At the ML-r²SCAN level, Rb2CuMgCl6 (space group C2/m) shows a volume magnetization μ_0M of 0.013 T.
At the ML-r2SCAN+rVV10 level, CuGaBrCl3 (space group P1) shows a volume magnetization μ_0M of 0.010 T.